AgMg (110) on a KCl (001) (rock salt type) substrate was studied in ML-r²SCAN+rVV10 with HSE06 band edges, where its electron Schottky barrier equals 2.26 eV.

Within ML-r²SCAN+rVV10 with HSE06 band edges, Hf(0001) on GaPO4(01−12) (berlinite structure) is found to have an electron Schottky barrier of 2.07 eV.

Within ML-r²SCAN+rVV10 with HSE06 band edges, Hf (0001) on a SiO2 (001) (α-cristobalite structure) substrate is found to have an electron Schottky barrier of 2.70 eV.

Cd (0001) on a Hf-ended SrHfO3 (010) (orthorhombic perovskite type) substrate was studied in ML-r²SCAN+rVV10 with HSE06 band edges, where its electron Schottky barrier equals 2.32 eV.

Within ML-r²SCAN+rVV10 with HSE06 band edges, Cu (001) on a Ta3N5 (011) (pseudobrookite type) substrate is found to have an electron Schottky barrier of 0.12 eV.

Within ML-r²SCAN+rVV10 with HSE06 band edges, Rh (111) on a NaTaO3 (001) (orthorhombic perovskite type) substrate is found to have an electron Schottky barrier of 0.68 eV.

Within ML-r²SCAN+rVV10 with HSE06 band edges, NiAl(110) on SiO2(001) (α-cristobalite structure) is found to have an electron Schottky barrier of 3.21 eV.

Within ML-r²SCAN+rVV10 with HSE06 band edges, Pd (001) on a La2O3 (0001) (A-type sesquioxide type) substrate is found to have an electron Schottky barrier of 2.79 eV.

Within ML-r²SCAN+rVV10 with HSE06 band edges, Fe (110) on a SrO-ended SrTiO3 (001) (cubic perovskite type) substrate is found to have an electron Schottky barrier of 0.27 eV.

Within ML-r²SCAN+rVV10 with HSE06 band edges, Co (0001) on a KCl (001) (rock salt type) substrate is found to have an electron Schottky barrier of 2.78 eV.

Ca (001) on a SiO2 (111) (α-cristobalite structure) substrate was studied in ML-r²SCAN+rVV10 with HSE06 band edges, where its electron Schottky barrier equals 2.59 eV.

Within ML-r²SCAN+rVV10 with HSE06 band edges, Pd (001) on a B2O3 (01−11) (trigonal boria type) substrate is found to have an electron Schottky barrier of 3.62 eV.